Machine-learning estimates, not calculations

| Compound | Space group | System | Theory | Remark | Result |
|---|---|---|---|---|---|
| 3C-SiC | - | interstitial Sc (Sc_i) diffusion, triply positive | surrogate DFT (r2SCAN) | - | migration barrier 2.95 eV |
| HfO2 | Pca21 | Re on Hf's site next to Te on O's site | surrogate hybrid DFT (HSE06) | shallow levels aren't counted | transition level ε(+/0) measured from the VBM 3.8 eV |